| Formula | Method | Remark | Predicted Tauc gap [eV] |
|---|---|---|---|
| amorphous Nb$_{18.6}$Al$_{9.1}$Ti$_{1.9}$Ta$_{1.9}$O$_{68.6}$ | ML-r²SCAN with HSE06's shift | a learned potential made the glass; this method failed a lab check | 4.28 |
| amorphous Al$_{23.5}$Si$_{10.8}$Zr$_3$O$_{62.8}$ | ML-r²SCAN with HSE06's shift | a learned potential made the glass; this method failed a lab check | 5.75 |